The following values are all machine-learning estimates of the named functional's results, rather than calculations or measurements. Some random noise has been added.

Our ML-predicted HSE06 estimate of the pairing energy for neutral pair from neutral constituents (energy cost of separating the pair) for a Li_i-As_O pair in alpha-quartz silica is about 3.9 eV.
The pairing energy (positive if bound) for neutral pair from neutral constituents for N on C's site next to interstitial Cu in 3C-SiC (F-43m), according to ML-predicted HSE06, is 1.2 eV.
For the binding energy of the complex for neutral pair from neutral constituents (positive if bound) of N on O's site next to Te on O's site in HfZrO4 (Pc, an ordered alloy), ML-predicted HSE06 yields about 1.2 eV.
Here the Eb (positive if bound) for neutral pair from neutral constituents for the Sc–vacancy complex (Sc(Ga)–Vac(O)) in beta-Ga2O3 (C2/m, #12) is given by ML-predicted HSE06 as -0.7 eV.
Note that the ML-predicted HSE06 pairing energy (isolated neutral defects minus neutral pair, positive if bound) for the nearest-neighbour pair of the calcium-on-Te substitution and one zinc atom adsorbed on the sheet in MoTe2 monolayer is 1.4 eV.
The ML-predicted HSE06 prediction for the binding energy E_b for neutral defects (> 0 is attractive) of the Si_{O}–Pdᵢ complex in cubic scandium sesquioxide is about 4.30 eV.
System: a scandium interstitial paired with a selenium dopant on an oxygen site in corundum (Al2O3); functional: ML-predicted HSE06; binding energy (positive if they attract) (between neutral defects): about 0.3 eV.
The value we adopt for the ML-predicted HSE06 binding energy of the complex (positive means attraction) for neutral defects of interstitial boron complexed with an interstitial tantalum atom (Bᵢ–Taᵢ) in cubic BAs is about 1.51 eV.
If ML-predicted HSE06 is used for a vacancy of In next to interstitial Ag in bixbyite In2O3 (Ia-3), the resulting binding energy E<sub>b</sub> (neutral defects, isolated defects minus complex) is 5.79 eV.
The binding energy (positive if they attract) (between neutral defects) that ML-predicted HSE06 assigns to As on O's site next to B on In's site in bixbyite In2O3 (Ia-3) is 1.48 eV.
With ML-predicted HSE06, the binding energy (positive if they attract) (between neutral defects) for Pt on Si's site next to S on C's site in 3C-SiC (F-43m) is about 3.0 eV.
Q: What is the ML-predicted HSE06 binding energy Eb for neutral defects (> 0 is attractive) for Se on O's site next to interstitial Al in monoclinic HfO2 (P21/c)? A: about 0.0 eV.
Question: For the Zn–Cl complex (Zn_{i}–Cl_{i}) in CuAu-I ordered InGaAs2 (P-4m2, ordered alloy), what is the E_bind (neutral pair from neutral constituents, positive if bound) in ML-predicted HSE06? Answer: 0.7 eV.
Note that the ML-predicted HSE06 pair binding energy (positive if bound) for neutral pair from neutral constituents for an Al–Ge defect pair (Al_i–Ge_Si) in zircon (ZrSiO4) is about 0.50 eV.
